Properties predicted by machine learning for materials that may not exist (not simulated directly).

When Ti₆Ta₄C₅ [P3̄] is calculated with ML-r2SCAN, the plasma frequency is 2.72 eV. When La3MnCo8 [P42/mnm] is calculated with ML-r2SCAN, the plasma frequency is 2.31 eV. We ran ML-r2SCAN on FrInPb [P4/nmm] and found that its plasma frequency is 3.06 eV. When Bi₄Sn₂Ti₁₆Ca₃Sb [R3m] is calculated with ML-r2SCAN, the plasma frequency is 1.49 eV. We ran ML-r2SCAN on AlGaZn₄ [P6̄m2] and found that its plasma frequency is 9.29 eV. We ran ML-r2SCAN on Y9Mg2MnCr3Fe3 [P63/mmc] and found that its plasma frequency is 1.56 eV. We ran ML-r2SCAN on Ir₂Y₂GeSi [P4mm] and found that its plasma frequency is 3.36 eV. We ran ML-r2SCAN on In₄RhIr [I4/mcm] and found that its plasma frequency is 4.72 eV. When Zr₁₀NbGe₂Bi₄C₆ [P1̄] is calculated with ML-r2SCAN, the plasma frequency is 3.13 eV. We ran ML-r2SCAN on Ni2HfGa [Fm-3m] and found that its plasma frequency is 4.63 eV. When Au₈Cu₂Mg [P3̄m1] is calculated with ML-r2SCAN, the Drude plasma frequency calculated with r2SCAN is 7.47 eV. We ran ML-r2SCAN on ZrHfAs₂ [P6₃mc] and found that its plasma frequency is 2.97 eV. When Nb₂HfSi₂ [P4/mbm] is calculated with ML-r2SCAN, the plasma frequency is 2.59 eV. When HfRhCu2 [F-43m] is calculated with ML-r²SCAN+rVV10, the plasma frequency is 5.31 eV. We ran ML-r2SCAN on Pt₁₂Pd₈BiFe₂Cr₉ [C2/m] and found that its plasma frequency is 2.52 eV. We ran ML-r2SCAN on Ga₂IrRuSr [I4̄m2] and found that its plasma frequency is 3.45 eV.